{"compound": "ReRh in contact with a-HfO₂", "method": "ML-DFT (r2SCAN)", "remark": "a learned potential made the glass; this method failed a lab check", "effective work function [eV]": 4.45}
{"compound": "crystalline Nb₃TaC₄ in contact with a-Al₂O₃, interfacial oxygen 7 nm⁻²", "method": "ML-DFT (r2SCAN)", "remark": "a learned potential made the glass; this method failed a lab check", "effective work function [eV]": 4.57}
{"compound": "crystalline HfTaN₂ in contact with a-ZrO₂, interfacial oxygen 7 nm⁻²", "method": "ML-DFT (r2SCAN)", "remark": "a learned potential made the glass; this method failed a lab check", "effective work function [eV]": 4.17}
{"compound": "LaMg on amorphous Al2O3", "method": "ML-DFT (r2SCAN)", "remark": "a learned potential made the glass; this method failed a lab check", "effective work function [eV]": 3.38}
{"compound": "crystalline OsRu in contact with a-ZrO₂", "method": "ML-DFT (r2SCAN)", "remark": "a learned potential made the glass; this method failed a lab check", "effective work function [eV]": 4.60}
{"compound": "crystalline TaZrN₂ in contact with a-HfO₂", "method": "ML-DFT (r2SCAN)", "remark": "a learned potential made the glass; this method failed a lab check", "effective work function [eV]": 4.29}
{"compound": "Os₃Mo in contact with a-Al₂O₃", "method": "ML-DFT (r2SCAN)", "remark": "a learned potential made the glass; this method failed a lab check", "effective work function [eV]": 4.45}
{"compound": "LaRe on amorphous Al2O3", "method": "ML-DFT (r2SCAN)", "remark": "a learned potential made the glass; this method failed a lab check", "effective work function [eV]": 3.32}
{"compound": "largely disordered BeTa in contact with a-HfO₂", "method": "ML-DFT (r2SCAN)", "remark": "a learned potential made the glass; this method failed a lab check", "effective work function [eV]": 3.69}
{"compound": "crystalline FeTaN2 on amorphous Al2O3", "method": "ML-DFT (r2SCAN)", "remark": "a learned potential made the glass; this method failed a lab check", "effective work function [eV]": 4.52}
{"compound": "crystalline Ta₃Ni in contact with a-HfO₂, interfacial oxygen 4.5 nm⁻²", "method": "ML-DFT (r2SCAN)", "remark": "a learned potential made the glass; this method failed a lab check", "effective work function [eV]": 3.96}
{"compound": "largely disordered Hf₃La in contact with a-ZrO₂, interfacial oxygen 2 nm⁻²", "method": "ML-DFT (r2SCAN)", "remark": "a learned potential made the glass; this method failed a lab check", "effective work function [eV]": 3.48}